Read every value below as a machine-learned estimate of what the stated method would give, not as a calculation or measurement. Some random noise has been added.

As for silicon containing a single Li atom replacing Si and Fe on the Si sublattice as nearest neighbours (remark: all defects neutral), the pair binding energy with ML-HSE06 comes out at 2.09 eV.
ML-HSE06 defect-pair binding energy for silicon with an interstitial Ta atom sitting right next to an extra Al atom between lattice sites (remark: all defects neutral): 0.7 eV.
According to ML-HSE06, the defect-pair binding energy for the nearest-neighbour pair of a single Ga atom replacing Si and the Na_Ge substitutional defect in SiGe, ordered as zinc blende (the real alloy is random) (remark: all defects neutral) equals about 1.09 eV.
For the neutral-pair binding energy (positive when the pair is more stable than its separate neutral parts) of an extra Cl atom between lattice sites in the first coordination shell of W on the Si sublattice in Si, ML-HSE06 yields 0.55 eV.
ML-HSE06 puts the defect binding energy (pair and separate parts all uncharged, positive means bound) for a single Cu atom replacing Si immediately neighbouring Sn on a host lattice site in Si (Fd-3m) at about 0.5 eV.
In the ML-HSE06 description of a vacant site bordered by three Zn and one Mg in substitutional positions in germanium, the total binding energy (fully separated minus clustered, neutral charge states throughout) is about 4.1 eV.
Within ML-HSE06, the capture energy (drop in energy on adding one neutral interstitial to the neutral cluster) for an interstitial Hf atom bound to the dopant-decorated vacancy Te4V in silicon comes to 0.4 eV.
The ML-HSE06 data give the defect-defect binding energy for an extra Cu atom between lattice sites and one Zr atom in an interstitial position on neighbouring sites in silicon (remark: all defects neutral) as 0.52 eV.
Entry for a single Ni interstitial as a nearest neighbour of a single Co atom replacing Ge in Ge (Fd-3m) (remark: all defects neutral): ML-HSE06 defect-pair binding energy = 1.5 eV.
For reference, the ML-HSE06 trapping energy (energy released when the neutral cluster binds one more neutral interstitial) for a vacant site bordered by three Mg in substitutional positions in Si (Fd-3m) with interstitial Co attached is 2.34 eV.
[ML-HSE06] The complex binding energy (sum of the two neutral formation energies minus that of the neutral pair) for the V_Ge defect as a nearest neighbour of vanadium occupying one Ge site in SiGe, ordered as zinc blende (the real alloy is random) is 2.84 eV.
The ML-HSE06 data give the total complex binding energy (summed formation energies of the neutral constituents minus that of the neutral cluster) for the SNV complex in Ge (Fd-3m) as 4.0 eV.
Going by ML-HSE06, the binding energy (energy released when two neutral defects form a neutral pair) for the Li_Ge substitutional defect directly beside an interstitial Zn atom in germanium should be 2.3 eV.
The short answer is that the ML-HSE06 vacancy-dopant cluster binding energy (amount by which the neutral cluster lies below all its isolated neutral parts) for a vacancy decorated with one Mg and two Al on adjacent substitutional sites in Si is 4.36 eV.
Estimated stepwise interstitial binding energy for Pd at an interstitial site attached to a vacancy with three Mg on neighbouring lattice sites in Si (remark: all defects neutral) (ML-HSE06): about 2.65 eV.
Result for one W atom in an interstitial position and an extra Ru atom between lattice sites in adjacent positions in the Si lattice, ML-HSE06 level, pair dissociation energy (energy needed to split the neutral pair into isolated neutral defects): 0.98 eV.
The ML-HSE06 value of the defect-pair binding energy (all species neutral, positive for attraction) for the nearest-neighbour pair of an extra Cu atom between lattice sites and Cl substituting for Si in silicon is 1.8 eV.
